# Output of a DFT surrogate for materials that may not exist

monoclinic Mg2Nb6O21Te2 [C2/m] by ML-HSE => high-frequency relative permittivity 4.6
orthorhombic Ti3SiO6(201) surface [Pbcm], from the bulk band edges by ML-HSE => valence band maximum below the vacuum level 4.4 eV